These calculated values have been blurred a little, so none is exact.

The short answer is that the approximate DFT-HSE06 complex binding energy (> 0 is attractive) for Fermi level at the host's own trapped hole's level for Al on In's site next to interstitial H in bixbyite In2O3 (Ia-3) is -0.06 eV.
The entry for a Ge–Y defect pair (Ge_Al–Y_Al) in alpha-Al2O3 (remark: Ge_Al–Y_Al(-3) may not be converged; some electrons of Ge_Al–Y_Al(-3) may be the host's own) records the approximate DFT-HSE06 metastable E(3−/2−) - E_VBM as about 7.62 eV.
Note on the Cu Σ9(221) GB with interstitial C (sites 1 and 3) and substitutional O (large-volume site) and S (small-volume site): average segregation energy per defect with approximate r²SCAN (Ansatz, on a learned potential's structure, grain ang: 14, mesh ang: 45, relaxed ang: 10) is about -0.2 eV.
With the approximate r²SCAN+rVV10 with HSE06 band edges functional, the Ev(PtSeS) - Ev(WTeS) for a WTeS/PtSeS van der Waals heterostructure (remark: this method failed a lab check: barrier for holes) works out to -1.17 eV.
Here the Ev(ZnSnF6) - Ev(ScAlN2) for the ZnSnF6 (01-12)/ScAlN2 (010) [wurtzite (10-10)] heterojunction is given by approximate r²SCAN+rVV10 with HSE06 band edges as about -5.64 eV.
